Machine-learning estimates, not calculations

| formula | method | remark | ideal work of separation (W_sep) [J/m2] |
|---|---|---|---|
| α-MoGe2(001) on a β′-TaRu(110) substrate | ML-estimated r2SCAN+rVV10 | - | 4.24 |
| L12 VRh3(100) on an orthorhombic K2Se3(010) substrate | ML-estimated r2SCAN+rVV10 | this method failed a lab check: work of separation | 2.93 |
| tetragonal ZrS(001) on a rhombohedral Y2C(0001) substrate | ML-estimated r2SCAN+rVV10 | - | 1.91 |
| P63/mmc Co(10-10) on Pm-3m NbRh3(110) | ML-estimated r2SCAN+rVV10 | - | 5.07 |
| orthorhombic SiSe2(100) on an orthorhombic FeP2(001) substrate | ML-estimated r2SCAN+rVV10 | - | 0.57 |
| Pm-3m HoTl(110) on I41/a CaWO4(001) | ML-estimated r2SCAN+rVV10 | this method failed a lab check: work of separation | 1.26 |
| hexagonal AlB2(10-12) on an orthorhombic V2B3(010) substrate | ML-estimated r2SCAN+rVV10 | - | 5 |
| I-4 Ni3P(100) on P4/nmm LaCuOS(001) | ML-estimated r2SCAN+rVV10 | this method failed a lab check: work of separation | 2.2 |